Estimated by a model fitted to DFT

MgPdF₆(01-12) [R-3] on a Mg₂SiO₄(010) [Pnma] substrate by ML-r2SCAN+rVV10 → work of separation 1.5 J/m²